Predictions of a model fitted to DFT for materials that may not exist (not simulated directly).

Re(0001) on TiB(101) (FeB structure) was studied in ML-r2SCAN+rVV10 (remark: this method failed a lab check), where its work of separation equals 4.77 J m-2.

Pt(111) on top of MnP-type NiSi(111) was studied in ML-r2SCAN+rVV10 (remark: this method failed a lab check), where its work of separation equals 4.11 J m-2.

Within ML-r2SCAN+rVV10, Ir(111) on top of rutile-type IrO2(101) (remark: this method failed a lab check) is found to have a work of separation of 2.76 J m-2.

CuPd(110) on top of spinel-type MgAl2O4(001) was studied in ML-r2SCAN+rVV10 (remark: this method failed a lab check), where its work of separation equals 0.95 J m-2.

Within ML-r2SCAN+rVV10, Al3Sc(111) on Ta2O5(111) (B-type pentoxide structure) (remark: this method failed a lab check) is found to have a work of separation of 1.22 J m-2.

Au(111) on Nb2C(01−11) (anti-CdI2 structure) was studied in ML-r2SCAN+rVV10 (remark: this method failed a lab check), where its work of separation equals 3.02 J m-2.

CuZn(110) on top of K-terminated cubic perovskite-type KMgF3(001) was studied in ML-r2SCAN+rVV10 (remark: this method failed a lab check), where its work of separation equals 0.28 J m-2.

Within ML-r2SCAN+rVV10, Ta(110) on top of scheelite-type CaWO4(001) (remark: this method failed a lab check) is found to have a work of separation of 1.93 J m-2.